Estimated by a model fitted to DFT

Compound & Method & Remark & Work of separation [J/m²] \\
\hline
rhombohedral CuAlO₂(011̄2) covered by defect chalcopyrite ZnAl₂Te₄(100) & ML-r²SCAN+rVV10 & - & 0.25 \\
tetragonal CuInSe₂(101) covered by tetragonal AgGaSe₂(101) & ML-r²SCAN+rVV10 & - & 0.71 \\
tetragonal MoO₂(101) covered by cubic ZrMo₂(110) & ML-r²SCAN+rVV10 & - & 3.98 \\
fcc Ac(111) covered by bcc W(111) & ML-r²SCAN+rVV10 & - & 3.17 \\
cementite-type Cr₃C(010) covered by cubic HoTl(111) & ML-r²SCAN+rVV10 & - & 3.61 \\
hexagonal BN(0001) covered by hexagonal Nd(0001) & ML-r²SCAN+rVV10 & this method failed a lab check: work of separation & 0.39 \\
rhombohedral MoB₂(101̄1) covered by 1T'-MoTe₂(001) & ML-r²SCAN+rVV10 & - & 1.53 \\
rock-salt NaI(100) covered by hexagonal Ho(0001) & ML-r²SCAN+rVV10 & this method failed a lab check: work of separation & 0.43 \\
orthorhombic BaSiO₃(001) covered by tetragonal Sr₄P₂O(101) & ML-r²SCAN+rVV10 & - & 0.83 \\
rhombohedral CaCO₃(0001) covered by rhombohedral GaF₃(0001) & ML-r²SCAN+rVV10 & - & 1.46 \\
monoclinic Ta₂Te₃(201̄) covered by tetragonal Ta₂Se(001) & ML-r²SCAN+rVV10 & - & 0.35 \\
monoclinic TaSb₂(201̄) covered by fcc Ag(100) & ML-r²SCAN+rVV10 & - & 1.55 \\
C2/m Hf2Te(100) on Fddd Sc2S3(001) & ML-r²SCAN+rVV10 & this method failed a lab check: work of separation & 1.12 \\
L12 CuAu₃(111) covered by C15 MgCu₂(110) & ML-r²SCAN+rVV10 & - & 2.72 \\
rhombohedral Ga₂O₃(101̄1) covered by cubic HoTe(100) & ML-r²SCAN+rVV10 & this method failed a lab check: work of separation & 1.83 \\
tetragonal Ga₂Te₅(101) covered by L12 NbIr₃(100) & ML-r²SCAN+rVV10 & this method failed a lab check: work of separation & 3.17 \\
tetragonal BiOCl(001) covered by tetragonal Cr₅B₃(101) & ML-r²SCAN+rVV10 & this method failed a lab check: work of separation & 0.87 \\
tetragonal WSi₂(001) covered by hexagonal Re(0001) & ML-r²SCAN+rVV10 & - & 4.47 \\
α-GaGeTe(0001) covered by rhombohedral Ba₂BiSbO₆(0001) & ML-r²SCAN+rVV10 & - & 0.3 \\
tetragonal Ga₂Te₅(101) covered by orthorhombic Ru₅Si₃(110) & ML-r²SCAN+rVV10 & this method failed a lab check: work of separation & 2.2 \\
CeO₂(111) with a TiAl(101) overlayer & ML-r²SCAN+rVV10 & this method failed a lab check: a work of adhesion's change between two substrates & 2.75 \\
Fm-3m KBr(100) on P4/nmm BaHfN2(001) & ML-r²SCAN+rVV10 & - & 0.34 \\
half-Heusler LiAlGe(110) covered by orthorhombic Ni₂Ge(001) & ML-r²SCAN+rVV10 & this method failed a lab check: work of separation & 2.44 \\
tetragonal TiGa₃(112) covered by α-Pa(101) & ML-r²SCAN+rVV10 & - & 3.09 \\
orthorhombic RuB₂(001) covered by trigonal Co₂AlSi₂(112̄0) & ML-r²SCAN+rVV10 & - & 3.68 \\
P63/m Nb3Se4(11-20) on F-43m BAs(111)B & ML-r²SCAN+rVV10 & this method failed a lab check: work of separation & 0.82 \\
cubic SrHg(110) covered by cubic LuPd(110) & ML-r²SCAN+rVV10 & - & 1.62 \\
monoclinic BaBiO₃(101̄) covered by hexagonal Zn(0001) & ML-r²SCAN+rVV10 & this method failed a lab check: work of separation & 1.57 \\
trigonal La₂O₃(0001) covered by monoclinic LaNbO₄(110) & ML-r²SCAN+rVV10 & - & 1.14 \\
Fm-3m BaF2(110) on Pna21 ZnCl2(100) & ML-r²SCAN+rVV10 & - & 0.58 \\
palmierite-type Sr₃V₂O₈(011̄2) covered by cubic CeO₂(110) & ML-r²SCAN+rVV10 & - & 1.27 \\
cubic CrN(100) covered by hexagonal NbN(101̄0) & ML-r²SCAN+rVV10 & this method failed a lab check: work of separation & 3.67 \\